According to ML-r²SCAN, CaAu8Al2 [C2/m, monoclinic] has an unscreened plasma frequency of 5.23 eV.

At the ML-r²SCAN level, PdAg5Au4 [P4/mmm, tetragonal] shows an unscreened plasma frequency of 7.45 eV.